Surrogate-model predictions for possibly hypothetical materials (not first-principles results).

Ca2Cl6Co (space group P21/c, #14) | ML-r²SCAN+U and HSE06 | optical dielectric constant: 3.05
Al2Mg3N4 (space group Pnna, #52) | ML-HSE06 | enthalpy of formation: -1.02 eV per atom
In6MoTaTi8 (space group P42/mmc, #131) | ML-r2SCAN | Drude plasma energy ħΩ_p: 1.97 eV
AlGa2Pt9Zr15 (space group P63/mcm, #193) | ML-PBEsol + SOC | electron-phonon resistivity at 300 K: 192 μΩ-cm
Au2BeV (001) (space group P4/mmm, #123) | an ML model of the study of adsorption in HSE06 (starting from r²SCAN's structures) | DFT-HSE06 adsorption energy of atomic sulfur: -1.11 eV
ScTe4Tl (space group P4/nbm, #125) | ML-r2SCAN | isotropic average of the lattice thermal conductivity tensor at 300 K without isotopic disorder (phonon Boltzmann equation, r2SCAN meta-GGA): 0.61 W/m·K
Cmc21 Cs2Se3(010) on Pnma CaSnO3(010) | ML-r²SCAN+rVV10 with HSE06 band edges | VBO (film − the substrate): 1.66 eV
KTl(SeH)2 (space group I4/m), (130) surface, from the bulk band edges | ML-HSE06 | ionization energy: 4.85 eV
Ga2Lu3Si10Y3 (space group I4mm, #107) | ML-r2SCAN | electron-phonon resistivity at 300 K: 36.0 μΩ-cm
Sr5Pd2Zn5 (space group C2/m), neutral Zn vacancy, Zn-rich | ML-r2SCAN | E_form: 0.54 eV
Sc12Fe5Si2Ir5 (space group P2/m) | ML-r2SCAN | bulk modulus: 116 GPa
rhombohedral AgScO2 (11-20)/tetragonal MgF2 (100) junction | ML-r²SCAN+rVV10 (remark: this method failed a lab check) | work of separation (WoS): 0.81 J/m²
Cu2NdSc (space group R-3m, #166) | ML-r2SCAN | bulk modulus: 71 GPa
Cu3NaS2 (space group Cmmm, #65) | ML-B3LYP | optical dielectric constant: 6.45
As8HgLa4Si2Zn (space group P-1, #2) | ML-r2SCAN | modulus of rigidity: 34.5 GPa
amorphous Co90Nb10 | ML-r2SCAN (remark: a learned potential made the glass; the modulus is about 15% above a fully relaxed glass's) | elastic modulus (E): 160 GPa
CrInRb2S4 (space group Fddd, #70) | ML-r²SCAN+rVV10 | effective mass of holes: 5.5 m_0
BeN2Sr2 (space group I4/mmm, #139) | ML-HSE06 | estimated energy band gap: 1.95 eV
amorphous Mg55Hf24Zr21 oxide | ML-r²SCAN+rVV10 (remark: a learned potential made the glass) | energy of formation: -3.34 eV per atom
amorphous 48.1P2O5-51.9HfO2 (mol%) | ML-r2SCAN (remark: a learned potential made the glass) | static dielectric constant: 7.10
cobalt (space group P63/mmc, #194), gallium dissolved at low concentration | ML-r2SCAN | enthalpy of dissolution of the solute from its elemental form: -0.43 eV
O9Sr3W2 (space group R-3c, #167) | ML-r²SCANh | optical dielectric constant: 3.72
gadolinium tantalate (space group Cmc21, #36) | ML-r2SCAN | modulus of rigidity: 74 GPa
Sc4SeS2 (space group R-3m), neutral Se vacancy, Se-rich | ML-r2SCAN | E_form: 4.20 eV